These notes report only estimates from a machine-learned model of what the named methods would give, not calculations or measurements. Some random noise has been added.

The relaxed interfacial work of separation for the Tl(0001)/TiC(001) (rock salt type) junction incorporating a sheet density of 6.0e14 N atoms per cm² (remark: not checked against measurements), according to surrogate r2SCAN, is 0.71 J/m².
For reference, the surrogate r2SCAN+rVV10 work of separation for Bi(0001) in contact with Nb2O5(111) (B-type pentoxide type) across an interface containing O impurities at 2.0e14 cm⁻² (remark: this method failed a lab check: a work of adhesion's change between two substrates) is about 0.4 J/m².
Density functional theory with surrogate HSE06 puts the E_bind for neutral defects (> 0 is attractive) for a nearest-neighbor Nb_Si–Nᵢ pair in diamond cubic silicon at 2.8 eV.
The surrogate HSE06 result for the binding energy of a single Se vacancy next to one Te atom in place of a host Se atom in monolayer WSe2 (remark: all defects neutral) is 1.0 eV.
In this work, the bulk-to-interface transfer energy (dopant energy at the best interface site minus that in the semiconductor) for an extra vanadium atom between lattice sites at the IrSi (MnP type)/Si(110) interface (remark: an idealized interface) at the surrogate r2SCAN level is -2.14 eV.
For Ag at an interstitial site next to a Sr substitutional on Zn (Ag_{i}–Sr_{Zn}) in cubic ZnS, the E_b (neutral pair from neutral constituents, energy released on pairing) expected from surrogate HSE06 is 0.7 eV.
For a cluster of one Bi and two C substituted next to a vacancy in α-germanium, the surrogate HSE06 full dissociation energy (cost of separating the cluster into a vacancy and individual dopants, all neutral) is 2.2 eV.
For the total vacancy-dopant binding energy of a complex of one vacancy and one B and two Te on adjoining lattice sites in diamond cubic Si (Fd-3m) (remark: all defects neutral), surrogate HSE06 yields 6.51 eV.
Based on surrogate r2SCAN+rVV10, the relaxed work of separation (impurity left on the energetically preferred surface) for the Tl(0001)/TaN-ended TaN(11-21) (ε-TaN structure) stack with 1.20 ML of Ti between the layers (remark: this method has passed no lab check, and failed one on pairs that react) is estimated at 2.3 J/m².
